# Learned estimates of DFT results for possibly hypothetical materials

| formula | space group | method | frequency of the most intense IR-active phonon [cm⁻¹] |
|---|---|---|---|
| rhombohedral calcium magnesium palladium selenide CaMgPd₃Se₈ | No. 166 | ML-r2SCAN+U and HSE06 | 228 |